Surrogate-model predictions

Calculations on the ZrNi3(0001) (P6_3/mmc)/Cu3Au(111) (Pm-3m) interface with ML-r2SCAN+rVV10 yield an interface separation energy of 3.9 J/m2.

Calculations on Fe(110) deposited on TaB(101) with ML-r2SCAN+rVV10 (remark: this method has passed no lab check, and failed one on pairs that react) yield a work of interfacial separation per unit area of 4.2 J/m2.

Calculations on the Nb3Al2C(100) (P4_132)/Zn(0001) (P6_3/mmc) interface with ML-r2SCAN+rVV10 yield an interface separation energy of 2.7 J/m2.

With ML-r2SCAN+rVV10, we obtain for the TiN(100) (Fm-3m)/SrCaGe(100) (Pnma) interface (remark: this method failed a lab check: work of separation) an interface separation energy of 0.7 J/m2.

Calculations on the ThTe(110) (Pm-3m)/TaN(100) (Fm-3m) interface with ML-r2SCAN+rVV10 yield an interface separation energy of 1.7 J/m2.

With ML-r2SCAN+rVV10, we obtain for the HfH2(112) (I4/mmm)/InSb(100) (F-43m) interface (remark: this method failed a lab check: work of separation) an interface separation energy of 1.3 J/m2.

With ML-r2SCAN+rVV10, we obtain for Li(110) deposited on Zr-terminated SrZrO3(101) (remark: this method failed a lab check: a work of adhesion's change between two substrates) a work of interfacial separation per unit area of 1.1 J/m2.

With ML-r2SCAN+rVV10, we obtain for the ScRh3(110) (Pm-3m)/KMgF3(100) (Pm-3m) interface (remark: this method failed a lab check: work of separation) an interface separation energy of 0.9 J/m2.

With ML-r2SCAN+rVV10, we obtain for Pnma PtGe(001) on I4/mmm Gd2BiO2(001) an interface separation energy of 2.4 J/m2.

With ML-r2SCAN+rVV10, we obtain for the TaB(111) (Cmcm)/Ti2N(110) (P4_2/mnm) interface an interface separation energy of 4.3 J/m2.

With ML-r2SCAN+rVV10, we obtain for the Ti2GaC(0001) (P6_3/mmc)/GaAs(111)B (F-43m) interface (remark: this method failed a lab check: work of separation) an interface separation energy of 3.7 J/m2.

With ML-r2SCAN+rVV10, we obtain for the YSi2(11-20) (P6/mmm)/YGa2(10-11) (P6/mmm) interface an interface separation energy of 1.7 J/m2.

With ML-r2SCAN+rVV10, we obtain for the NiAl(110) (Pm-3m)/PaAs(100) (Fm-3m) interface an interface separation energy of 2.2 J/m2.

With ML-r2SCAN+rVV10, we obtain for the SrS2(112) (I4/mcm)/ThCl4(101) (I4_1/amd) interface an interface separation energy of 0.7 J/m2.

With ML-r2SCAN+rVV10, we obtain for the InP(110) (F-43m)/PbS(100) (Fm-3m) interface an interface separation energy of 0.4 J/m2.

With ML-r2SCAN+rVV10, we obtain for the YMg(111) (Pm-3m)/V2AlC(0001) (P6_3/mmc) interface an interface separation energy of 2.7 J/m2.

With ML-r2SCAN+rVV10, we obtain for TiAl(101) deposited on LaB6(111) (remark: this method has passed no lab check, and failed one on pairs that react) a work of interfacial separation per unit area of 2.8 J/m2.

With ML-r2SCAN+rVV10, we obtain for the FeNi3(100) (Pm-3m)/NdSe(100) (Fm-3m) interface an interface separation energy of 2.5 J/m2.

With ML-r2SCAN+rVV10, we obtain for the NbIr(110) (P4/mmm)/Zr2InN(0001) (P6_3/mmc) interface an interface separation energy of 5.1 J/m2.

Calculations on the CuTe(001) (Pmmn)/LuTaO4(010) (P2/c) interface with ML-r2SCAN+rVV10 (remark: this method failed a lab check: work of separation) yield an interface separation energy of 0.2 J/m2.

With ML-r2SCAN+rVV10, we obtain for Fm-3m Co(110) on Pnma Ni2Ge(100) an interface separation energy of 3.4 J/m2.

Calculations on the Ba4Ta2O9(0001) (P6_3/m)/CaSnO3(01-12) (R-3) interface with ML-r2SCAN+rVV10 yield an interface separation energy of 1.1 J/m2.

Calculations on the Au(100) (Fm-3m)/Y2C3(100) (I-43d) interface with ML-r2SCAN+rVV10 yield an interface separation energy of 2.5 J/m2.

Calculations on the YPd3(111) (Pm-3m)/Au(110) (Fm-3m) interface with ML-r2SCAN+rVV10 yield an interface separation energy of 2.8 J/m2.